compound  symmetry  case  method  surface energy γ [J/m^2]
monoclinic C3AsSb3F8(310) slab  C2/c  -  ML-r2SCAN+rVV10  0.1
orthorhombic Ba4Sb2Te(011) slab  Pbam  -  ML-r2SCAN+rVV10  0.5
orthorhombic lead hafnium tantalum oxide (Pb4Hf2Ta2O13)  C222_1  (110) face  ML-r2SCAN  1.0
V3NiAs4  P-3m1  (10-11) surface  ML-r2SCAN  1.3